Estimated by a model fitted to DFT

Calculations on a rhombohedral SbI3(10-11)/scheelite-type CaWO4(001) junction with ML-r2SCAN+rVV10 yield an interfacial work of separation of 0.3 J/m2.
With ML-r2SCAN+rVV10, we obtain for an orthorhombic Y3Ge4(001)/antifluorite Rh2P(110) junction an interfacial work of separation of 2.83 J/m2.
Calculations on a cubic Mg3P2(110)/orthorhombic LaYO3(100) junction with ML-r2SCAN+rVV10 yield an interfacial work of separation of 1.75 J/m2.
With ML-r2SCAN+rVV10, we obtain for Pm-3m RuAl(110) on Cmcm SrSn(001) an interfacial work of separation of 2.01 J/m2.
With ML-r2SCAN+rVV10, we obtain for a D8m W5Si3(100)/trigonal CdAs2O6(10-10) junction (remark: this method failed a lab check: work of separation) an interfacial work of separation of 2.99 J/m2.
With ML-r2SCAN+rVV10, we obtain for a hexagonal Co(0001)/rhombohedral Sb2Te2Se(0001) junction (remark: this method failed a lab check: work of separation) an interfacial work of separation of 1.08 J/m2.
With ML-r2SCAN+rVV10, we obtain for a tetragonal CoPt(101)/fluorite-type PtIn2(110) junction an interfacial work of separation of 2.75 J/m2.
Calculations on a tetragonal Mo5Ge3(110)/cubic Laves phase MgCu2(111) junction with ML-r2SCAN+rVV10 yield an interfacial work of separation of 3.21 J/m2.
Calculations on a hexagonal Nb3Se4(11-20)/cubic LuPd(100) junction with ML-r2SCAN+rVV10 yield an interfacial work of separation of 1.97 J/m2.
With ML-r2SCAN+rVV10, we obtain for an orthorhombic perovskite SrNbO3(101)/cubic YPd3(100) junction an interfacial work of separation of 2.66 J/m2.
With ML-r2SCAN+rVV10, we obtain for a hexagonal La(0001)/tetragonal FeNi(101) junction an interfacial work of separation of 2.89 J/m2.
Calculations on a cubic NbO(110)/pyrite-type PdAs2(110) junction with ML-r2SCAN+rVV10 yield an interfacial work of separation of 2.86 J/m2.
Calculations on R-3m As(0001) on P-3m1 SrMg2Sb2(0001) with ML-r2SCAN+rVV10 (remark: this method failed a lab check: work of separation) yield an interfacial work of separation of 0.48 J/m2.
Calculations on a hexagonal ScB2(10-11)/tetragonal VNi3(101) junction with ML-r2SCAN+rVV10 yield an interfacial work of separation of 4.52 J/m2.
With ML-r2SCAN+rVV10, we obtain for P-3m1 TiSe2(0001) on Pm-3m Ti3InN(111) an interfacial work of separation of 1.88 J/m2.
Calculations on a monoclinic NbSb2(20-1)/orthorhombic Gd3GaO6(110) junction with ML-r2SCAN+rVV10 (remark: this method failed a lab check: work of separation) yield an interfacial work of separation of 0.56 J/m2.
With ML-r2SCAN+rVV10, we obtain for a rhombohedral PtTe(0001)/α-Ti3AlC2(0001) junction an interfacial work of separation of 2.67 J/m2.
Calculations on Pnma Cr3C2(001) on R-3m RbLuO2(0001) with ML-r2SCAN+rVV10 (remark: this method failed a lab check: work of separation) yield an interfacial work of separation of 0.55 J/m2.
Calculations on an orthorhombic Mo2C(111)/tetragonal NbPd3(101) junction with ML-r2SCAN+rVV10 yield an interfacial work of separation of 4.9 J/m2.
Calculations on Im-3m Cs(110) on P-3m1 BaMg2As2(0001) with ML-r2SCAN+rVV10 (remark: this method failed a lab check: work of separation) yield an interfacial work of separation of 0.31 J/m2.
Calculations on Fm-3m Co2MnSi(110) on Fm-3m Na2Se(110) with ML-r2SCAN+rVV10 (remark: this method failed a lab check: work of separation) yield an interfacial work of separation of 0.92 J/m2.
With ML-r2SCAN+rVV10, we obtain for a B2 LiTl(100)/cubic Rb2SnCl6(110) junction (remark: this method failed a lab check: work of separation) an interfacial work of separation of 1.43 J/m2.
With ML-r2SCAN+rVV10, we obtain for P63/mcm Ti5Si3(0001) on P6/mmm YGa2(11-20) an interfacial work of separation of 2.99 J/m2.
With ML-r2SCAN+rVV10, we obtain for Fm-3m NaBr(100) on Pnnm FeSe2(101) an interfacial work of separation of 0.45 J/m2.
With ML-r2SCAN+rVV10, we obtain for a cubic Co2MnGa(110)/hexagonal MoP(10-10) junction an interfacial work of separation of 3.53 J/m2.
Calculations on a TaN(10-10) (P-6m2)/cubic CoAl(110) junction with ML-r2SCAN+rVV10 yield an interfacial work of separation of 2.46 J/m2.
Calculations on a MgCu2-type NdPt2(111)/cubic SrHg(100) junction with ML-r2SCAN+rVV10 yield an interfacial work of separation of 2.23 J/m2.
With ML-r2SCAN+rVV10, we obtain for an orthorhombic PdGe(011)/face-centered cubic Au(100) junction an interfacial work of separation of 2.26 J/m2.
Calculations on Ni(001) on a MoSi-terminated Mo3Si(001) substrate with ML-r2SCAN+rVV10 (remark: this method has passed no lab check, and failed one on pairs that react) yield an interfacial work of separation of 4.64 J/m2.
Calculations on K(110) on a SrF2(110) substrate with ML-r2SCAN+rVV10 (remark: this method failed a lab check: a work of adhesion's change between two substrates) yield an interfacial work of separation of 0.32 J/m2.
With ML-r2SCAN+rVV10, we obtain for C2/m NbAs2(20-1) on Pnma NiSi(001) an interfacial work of separation of 2.25 J/m2.
Calculations on a cubic LaTe(100)/low-BaSi2O5(100) junction with ML-r2SCAN+rVV10 (remark: this method failed a lab check: work of separation) yield an interfacial work of separation of 0.64 J/m2.